Estimates, from a fitted model

Columns: ML-estimated volume per atom [Å³]; ML-estimated melting temperature T_m [kelvin]; ML-estimated modulus of compression [GPa]; ML-estimated thermal conductivity λ [W m⁻¹ K⁻¹]
Mg9Ga3In2H9F24 is 11.19, 838, 59, 2.5
BaGeTeO6 is 14.51, 1703, 97, 5.3
Na5Gd2Si2 is 27.2, 1072, 31.8, 1.6
Cs2SiTe4Zn [Fddd] is 39.4, 980, 14.4, 0.75
TmAg6S8 is 20.8, 1085, 56, 0.8
Rb2SbI3F2 is 34.4, 640, 13.8, 0.51
Hf2CuP3 is 17.04, 1848, 132, 12
Nb21Fe8Sn7Ir12 is 16.16, 1779, 227, 4.6
Mn5Fe3F19 is 12.94, 1098, 66, 3.2
CuFe1.2Co0.8Ge2 is 13.11, 1162, 143, 13
PAuI3Cl [Pnma] is 34.1, 473, 13.0, 0.61
H6I3NOSi3Sn is 21.5, 505, 10.7, 1.2
Tl6ZnS4 is 26.9, 820, 23.4, 0.47
Li3WS3ClO is 20.3, 906, 21.1, 1.6
RbInTe2 is 36.9, 1044, 17.4, 0.9
CuP2H8CN2S5 is 13.66, 562, 16.1, 1.6